{"formula": "NiMnSb(111) (F-43m)/NbO(100) (Pm-3m)", "xc": "ML-r²SCAN+rVV10", "remark": "this method failed a lab check", "work of separation [J/m²]": 3.39}
{"formula": "Ru(0001) deposited on ZrSi2(111)", "xc": "ML-r²SCAN+rVV10", "remark": "this method failed a lab check", "work of separation [J/m²]": 4.22}
{"formula": "TaB2(10-12) (P6/mmm)/NdSb(100) (Fm-3m)", "xc": "ML-r²SCAN+rVV10", "remark": "this method failed a lab check", "work of separation [J/m²]": 2.14}
{"formula": "monoclinic Ba3CaAl2Cu2", "sg": "C2/m, #12", "xc": "ML-r²SCAN+rVV10", "predicted band gap [eV]": 0.00}
{"formula": "amorphous Zr0.75Hf0.25O1.556N0.296", "xc": "ML-r²SCAN with HSE06's shift", "remark": "a learned potential made the glass; this method failed a lab check", "predicted Tauc gap [eV]": 3.80}
{"formula": "monoclinic Rb2Tl4O7", "sg": "P21, #4", "xc": "ML-HSE", "predicted band gap [eV]": 1.20}
{"formula": "Y2Er4Ga5", "sg": "C2221", "case": "(001) surface", "xc": "ML-r²SCAN+rVV10", "surface energy [J/m²]": 1.44}
{"formula": "orthorhombic Sr2YbCu2AlO7", "sg": "Ima2, #46", "xc": "ML-r²SCAN", "mean electron effective mass [electron masses]": 6.9}
{"formula": "Sr3Ti on amorphous HfSiO4 with 2 O/nm² between them", "xc": "ML-r²SCAN", "remark": "a learned potential made the glass; this method failed a lab check", "effective work function [eV]": 3.67}
{"formula": "triclinic Cs14Cr7CuReO32", "sg": "P1, #1", "case": "temp. 300 K", "xc": "ML-r²SCAN+U", "isotopically pure lattice thermal conductivity [W/(m K)]": 0.40}
{"formula": "monoclinic CsNaCa2Lu6O12", "sg": "C2/m, #12", "xc": "ML-HSE", "electronic permittivity": 3.31}
{"formula": "Mn4Ge5Al3", "sg": "P3m1", "case": "neutral Mn vacancy, Mn-rich", "xc": "ML-r²SCAN", "formation energy [eV]": 0.66}
{"formula": "amorphous SiO2/HfO2 with a dipole layer of Th oxide (10.9×10¹⁴ cations/cm²)", "xc": "ML-r²SCAN", "remark": "a learned potential made the glass; this method failed a lab check; the HfO2 is largely crystalline", "threshold shift [V]": -0.413}
{"formula": "Ca3TeO6", "sg": "R3", "xc": "ML-HSE", "electronic permittivity": 3.22}
{"formula": "amorphous 47.1Ga2O3-45.6ZnO-7.4TiO2 (mol%)", "xc": "ML-r²SCAN+rVV10", "remark": "a learned potential made the glass", "density [g/cm³]": 5.20}
{"formula": "triclinic CsK3Na4Zr2Te8 (2 -1 5)", "sg": "P1, #1", "xc": "ML-r²SCAN+rVV10", "surface energy [J/m²]": 0.28}
{"formula": "triclinic CsInGeI6", "sg": "P1, #1", "xc": "ML-r²SCAN+rVV10", "formation energy [eV per atom]": -0.77}
{"formula": "Hf3TeC2O11", "sg": "P21/c", "xc": "ML-r²SCAN", "static dielectric constant": 14.2}
{"formula": "Mg3Cr4(SbO4)6", "sg": "P-1", "xc": "ML-r²SCAN+U", "formation energy [eV per atom]": -2.07}
{"formula": "monoclinic SnMgTe2", "sg": "Pm, #6", "case": "Sn diffusion via vacancies, ion charge: 2, path: the easiest", "xc": "ML-HSE06 on a learned potential's paths", "migration barrier [eV]": 1.17}
{"formula": "orthorhombic Li7Zr22N29", "sg": "Pmmm, #47", "xc": "ML-r²SCAN", "formation energy [eV per atom]": -1.74}
{"formula": "amorphous Si0.52Al0.48O1.032N0.486", "xc": "ML-r²SCAN", "remark": "a learned potential made the glass", "predicted gap with tail states [eV]": 3.54}
{"formula": "hexagonal LaIr2Si9", "sg": "P6/mmm, #191", "xc": "ML-r²SCAN", "resistivity at 300 K [μΩ cm]": 48}
{"formula": "Ga0.8125In0.1875Sb/AlSb0.8125As0.1875 heterojunction on a (001) InP0.5625Sb0.4375 substrate", "xc": "ML-HSE06 + SOC", "remark": "this method failed a lab check", "electron barrier from the first layer into the second [eV]": 0.46}